A fitted model's guesses for materials that may not exist.

[ML-r2SCAN] magnesium (#194), dilute In impurity: enthalpy of dissolution of the solute from its elemental form = -0.29 eV
[ML-r²SCAN+rVV10] KThAgSe3S4 (#146): estimated bandgap energy = 0.95 eV
[ML-HSE06] V3MoCr2 (P4/mmm): estimated bandgap energy = 0.00 eV
[ML-r2SCAN] AcAgSeS (#2): CBM effective mass = 0.33 m_e
[ML-r2SCAN] HfO2 with a crystalline Zr3MoC4 overlayer, with 7 O/nm² at the interface (remark: a learned potential made the glass): work of separation W_sep without relaxation = 2.65 J/m^2
[ML-HSE06] glassy Si0.46Ti0.39Y0.15O1.78N0.09 (remark: a learned potential made the glass): estimated band gap (tail states included) = 3.97 eV
[ML-r2SCAN] BaCd3Sn4O12 (#204), temperature: 300 K: lattice thermal conductivity κ_pure of isotopically pure material = 5.0 W m⁻¹ K⁻¹
[ML-r2SCAN] germanium (#225), dilute P impurity: enthalpy of dissolution of the solute from its elemental form = 0.30 eV
[ML-r2SCAN] lithium arsenate (11-1) (#6): surface energy = 0.63 J/m^2
[ML-r2SCAN] Mn6Mg7 (10-14) (#166): work function Φ = 3.60 eV
[ML-r²SCAN+rVV10] Al2S2BrCl (#26): hole mass = 1.66 m_e
[ML-r²SCAN+U] NaLa2MoO6 (#148) (remark: without LO-TO splitting): highest optical phonon frequency at Γ = 710 cm-1
[ML-r²SCAN+rVV10] glassy Ta2O5–MgO–La2O3 (51.2 mol% Ta2O5, 45 mol% MgO, 3.9 mol% La2O3) (remark: a learned potential made the glass): formation energy = -3.08 eV atom⁻¹
[ML-HSE06] NiRh2Sb3 (#193): estimated bandgap energy = 0.00 eV
[ML-r²SCAN with HSE06 band edges] YGaO3 (#194), Ga interstitial (remark: further charges may be stable): (+1/0) defect level above the top of the valence band = 4.41 eV
[ML-r2SCAN] TiMn on amorphous Al2O3 (remark: a learned potential made the glass): work of separation W_sep without relaxation = 3.25 J/m^2
[ML-PBEsol] Hf3Nb2Ga3 (P63/mcm): B_0 = 149 GPa
[ML-HSE06] NiAl2S4 (210) (#91), from the bulk band edges: VBM depth below vacuum = 6.84 eV
[ML-r2SCAN] Mn11CoIn4 (Pmm2), (021) surface: surface energy = 1.26 J/m^2
[ML-r²SCAN with HSE06 band edges] RhSn on top of ZnO (0001) (remark: this method failed a lab check): electron injection barrier = -0.22 eV
[ML-r2SCAN] Ca2Mg2Al2N (#63): B_0 = 55 GPa
[ML-r²SCAN+rVV10] Rb3K3SnCl8 (#166): estimated bandgap energy = 3.88 eV
[ML-r2SCAN] HfTa3B6 (#38): elastic shear modulus = 234 GPa
[ML-r²SCAN+rVV10] RbHfSe2F (#5): CBM effective mass = 0.65 m_e